Estimates, from a fitted model

# ML-estimated bandgap [electronvolts]; ML-estimated bulk modulus [GPa]
GdNbOS3 = 1.88 86
Ca4NiO6 = 1.69 130
RbTa0.9Ba0.1O3 = 3.69 116
Sr0.85Ba0.15SnO3 = 4.14 166
Tl2Si(AsSe3)2 = 1.46 22.3
Li0.9Zn0.1Ge1.87Ga0.13N3 (Cmc21) = 3.71 141
CsTaMo0.4W0.6O6 = 3.32 83
CaMnTe3 = 0.46 36.7
Ba(YS2)2 = 2.95 65
NaAuBr4O12 = 2.84 22.0
CsYbZnO3 = 3.69 77
AgIn0.88Ga0.12Te2 (I-42d) = 1.02 36.0
La2EuSe4 = 1.44 64
MgCl0.4F1.6 = 9.76 78
Sn0.81Ge0.19O (Pnma) = 1.73 38.9
Cs3Bi0.1Sb0.9 = 1.20 12.4